Calculated results with some random noise added

Task: estimate the approximate HSE06 result for an empty Al lattice site in the first coordination shell of a single Mg atom replacing Al in wurtzite AlN (P63mc) (remark: Mg_Al–v_Al(+2) can rearrange into a lower defect; the host may rearrange around Mg_Al–v_Al(+2); Mg_Al–v_Al can rearrange into a lower defect).
Answer: +2/0 transition level relative to the CBM (downward) 5.5 eV

Task: estimate the approximate HSE06 result for the P_Si-S_O pair in α-quartz SiO2.
Answer: ε(+1/-1) measured down from the conduction band edge 1.92 eV

Q: What does approximate HSE06 give for a sulfur atom occupying an oxygen site beside carbon replacing an oxygen atom in monoclinic Ga2O3 (remark: C_O–S_O(+6) may not be converged; C_O–S_O(+4) may not be converged; the host may rearrange around C_O–S_O(+4); the host may rearrange around C_O–S_O(+6))?
A: The transition level below conduction band (+6/+4) is 2.98 eV.

Task: estimate the approximate HSE06 result for Be at a site normally held by C and an interstitial H atom side by side in diamond.
Answer: charge transition level (0/-1) below the conduction band minimum 4.12 eV

Q: What does approximate HSE06 give for niobium replacing a titanium atom paired with a hydrogen interstitial in rutile TiO2 (remark: sensitive to the host's soft mode)?
A: The transition level below conduction band (+2/0) is 0.26 eV.